Throughout this document, values are a machine-learned model's estimates of what the named functional would produce, not calculations or measurements. Some random noise has been added.

Modelling the VN/Si (100) interface with C substituting for Si (remark: an idealized interface) with estimated DFT-r2SCAN, one finds that the interfacial dopant segregation energy is about -1.3 eV.
For the relaxed separation work (lower of the values for leaving the impurity on the film or on the substrate) for the Rh (001)/spinel-structured MgGa2O4 (001) interface after the addition of 10.1 atoms of B per square nanometre (remark: this method failed a lab check: a work of adhesion's change between two substrates), the estimated r2SCAN+rVV10 value is 1.8 J m⁻².
The estimated DFT-HSE06 value of the total complex binding energy (summed formation energies of the neutral constituents minus that of the neutral cluster) for the dopant-decorated vacancy AsSiV in diamond-cubic Ge (Fd-3m) is 1.29 eV.
The estimated DFT-r2SCAN data give the dopant segregation energy for an extra Ni atom between lattice sites at the interface of Mo (bcc) on Ge (100) (remark: an idealized interface) as -2.1 eV.
Density functional theory with estimated DFT-HSE06 puts the pair binding energy (positive means attraction) for neutral defects for the (Be_Zn–Se_O) defect complex in wurtzite zinc oxide (P63mc) at 0.9 eV.
According to estimated DFT-r2SCAN, the relaxed separation work (lower of the values for leaving the impurity on the film or on the substrate) for Pb (001) on TiO2-terminated cubic perovskite-structured SrTiO3 (001) with a sheet density of 5.8e14 Si atoms per cm² where the two meet (remark: not checked against measurements) equals 0.6 J m⁻².
The estimated DFT-r2SCAN result for the interfacial dopant segregation energy of the Al interstitial located at the SiGe (100)/Pd3P boundary (remark: an idealized interface) is -2.8 eV.
Density functional theory with estimated DFT-r2SCAN puts the best-site segregation energy for the N_i defect where V3B2 meets Si (111) (remark: an idealized interface) at -2.0 eV.
The segregation energy per dopant atom obtained with estimated DFT-r2SCAN for the Ta_i defect where BaSi meets Si (100) (remark: an idealized interface) is about -1.25 eV.
In the case of a Re-for-Ge substitution paired with a Ru-for-Si substitution (Re_Ge–Ru_Si) in zinc-blende Si0.5Ge0.5 (chemically ordered alloy), the binding energy (positive if they attract) (between neutral defects) from estimated DFT-HSE06 is 1.07 eV.
Within the estimated DFT-r2SCAN approximation, the segregation energy (dopant energy at the best interface site minus that inside the semiconductor) for an extra Pt atom between lattice sites at the interface of ScGe (CrB type) on Si (110) (remark: an idealized interface) takes the value -2.44 eV.
The table lists the estimated DFT-HSE06 defect-pair binding energy (all species neutral, positive for attraction) for Al on the Te sublattice and the Mo monovacancy in adjacent positions in the MoTe2 monolayer lattice as 1.7 eV.
The table lists the estimated DFT-r2SCAN relaxed work of separation for a film of Sn (100) on B-terminated aluminium diboride-structured HfB2 (0001) with 10.8 atoms of F per square nanometre at the interface (remark: not checked against measurements) as 0.4 J m⁻².
The binding energy (positive if they attract) (between neutral defects) obtained with estimated DFT-HSE06 for the O_Ge-O_Ge complex in α-Ge is 1.43 eV.
